Learned estimates of DFT results for possibly hypothetical materials.

[ML-r²SCAN] Hf2TiZn5 (301) surface in I4/mmm: surface energy = 1.8 J/m2
[ML-r²SCAN+rVV10 with HSE06 band edges] Fd-3m C(100) on Pm-3m KMgF3(100): valence offset (film less substrate) = 2.6 eV
[ML-r²SCAN+rVV10 with HSE06 band edges] Ti2O(01-11) (P-3m1) contact to HfZrO4(102) (P21) [ferroelectric hafnia (210)] (remark: this method failed a lab check): electron barrier = 1.2 eV
[ML-r²SCAN+rVV10] Y2TiO5 in Cmcm: predicted band gap = 3.7 eV
[ML-r²SCAN+rVV10 with HSE06 band edges] CuAlS2(101) (I-42d)/WSe2(0001) (P63/mmc) heterojunction: valence offset (film less substrate) = -0.9 eV
[ML-r²SCAN] K9Rb3Mg4C8Cl4O24 in P-1: hole mass = 14 m_e
[ML-r²SCAN] LiMn3Ni3As7Ru2 (11-2) surface in Cm: surface energy = 0.9 J/m2
[ML-r²SCAN on a learned potential's paths] Sr2Zr7O16 in R-3, vacancy-mediated Sr self-diffusion, ion charge: 2, path: the easiest: migration barrier = 1.4 eV
[ML-r²SCAN with HSE06 band edges] ZnGaAsS in R3m, Li_Zn defect (remark: further charges may be stable): transition level above valence band (+1/0) = 0.0 eV
[ML-HSE06 + spin-orbit coupling] In0.6875Al0.125Ga0.1875P/In0.6875Al0.3125As0.75Sb0.25 heterojunction on GaAs(001) (remark: this method failed a lab check): electron barrier from the first layer into the second = -0.3 eV
[ML-HSE] Hf5Bi3TeSe14 in P-3m1: predicted band gap = 0.0 eV
[ML-r²SCAN+rVV10] amorphous Al65Pb35 oxide (remark: a learned potential made the glass): density = 5.4 g/cm³
[ML-r²SCAN+rVV10] Sr4AuAsS2 in I4/mmm, As and S on each other's sites, charge: 0: energy to exchange two nearby atoms = 0.3 eV
[ML-r²SCAN] Y11Ir4Tl9 in Cmmm: bulk modulus = 75 GPa
[ML-r²SCAN+rVV10] melt-quenched amorphous Sn0.75Ga0.2Zr0.05O1.9 (remark: a learned potential made the glass): density = 6.3 g/cm³
[ML-r²SCAN] Al2V2ZnIn2Co in Cmcm: phonon-limited resistivity at 300 K = 60 μΩ cm
[ML-r²SCAN+rVV10 with HSE06 band edges] KLuS2(0001) (R-3m)/MgTiO3(0001) (R-3) heterojunction: valence offset (film less substrate) = 2.5 eV
[ML-HSE] CaSb2O6 in P-31m, Tm on Ca's site (remark: further charges may be stable; 4f levels left out): transition level above valence band (+1/0) = 4.7 eV
[ML-r²SCAN+rVV10 with HSE06 band edges] Al(111)/1L-TiS3 contact (remark: this method failed a lab check): electron barrier = 0.2 eV
[ML-r²SCAN] SrY2Zn2Se4O14 in P3: hole mass = 5 m_e
[ML-r²SCAN+rVV10 with HSE06 band edges] VSe2/1L-PtSe2 contact (remark: this method failed a lab check): electron barrier = 1.0 eV
[ML-r²SCAN] La15Ni5Pd3Ru4 in Pmma: phonon-limited resistivity at 300 K = 152 μΩ cm
[ML-r²SCAN+rVV10] PtTe2/1L-WS2 contact: unrelaxed work of separation = 0.3 J/m²
[ML-r²SCAN] Pb8FeO2 in C2/m: bulk modulus = 29 GPa
[ML-r²SCAN+rVV10] two-layer HfTe2 (remark: this method failed a lab check): work of separation = 0.31 J/m²
[ML-r²SCAN+rVV10] ZrTi2Sn3Sb6Se18 in P-1: formation energy = -0.6 eV/atom
[ML-r²SCAN] CeRh2Si2 in I4/mmm: shear modulus = 91 GPa
[ML-r²SCAN+rVV10] melt-quenched amorphous Al0.48Hf0.32Si0.2O1.76 (remark: a learned potential made the glass): density = 5.3 g/cm³
[ML-r²SCAN] Ba7Sn3O2 in Cmmm, (001) surface: surface energy = 0.5 J/m2
[ML-r²SCAN] MgTa3ZnBi3O14 in Cm: hole mass = 3.0 m_e
[ML-HSE06 + spin-orbit coupling] GaP0.75As0.25/In0.1875Al0.6875Ga0.125As heterojunction on In0.125Al0.875As(001) (remark: this method failed a lab check): electron barrier from the first layer into the second = 0.2 eV
[an ML model of a learned potential] melt-quenched amorphous As24Ge29S34Se13: density = 3.7 g/cm³